Approximate values from a learned model for possibly hypothetical materials (not simulated directly):

With ML-r²SCAN+rVV10, we obtain for Im-3m Na(110) on R-3c InF3(01-12) (remark: this method failed a lab check) an ideal work of separation of 2.08 J/m2.